Surrogate-model predictions

Q: What does ML-HSE06 hybrid DFT give for Li on Hf's site next to Se on O's site in HfO2 (space group Pca21) (remark: shallow levels aren't counted)?
A: The charge-state transition level (+/−) referenced to the VBM is 2.28 eV.

Q: What does surrogate HSE06 hybrid DFT give for a H–As defect pair (H_i–As_Al) in θ-alumina (remark: shallow levels aren't counted)?
A: The charge-state transition level (3+/+) referenced to the VBM is 2.18 eV.